Machine-learning estimates, not calculations

sinoite (Si₂N₂O), fluorine-hafnium pair (FO–HfSi) by ML-HSE06 -> association energy (F(O)• + Hf(Si)× ⇌ (F(O)-Hf(Si))•, positive means attraction) 0.78 eV
polar orthorhombic HfO₂ in Pca2₁, beryllium-sodium pair (BeHf–NaHf) by surrogate HSE06 -> association energy (Be(Hf)× + Na(Hf)× ⇌ (Be(Hf)-Na(Hf))×, positive means attraction) 1.92 eV
ZrHfO₄ in Pc, magnesium-silicon pair (MgZr–SiHf), an ordered alloy by ML-HSE06 -> association energy (Mg(Zr)′′ + Si(Hf)× ⇌ (Mg(Zr)-Si(Hf))′′, positive means attraction) 0.47 eV
β-Ga₂O₃ in C2/m, molybdenum-silicon pair (MoGa–SiO) by ML-predicted HSE06 -> association energy (Mo(Ga)• + Si(O)• ⇌ (Mo(Ga)-Si(O))••, positive means attraction) 0.9 eV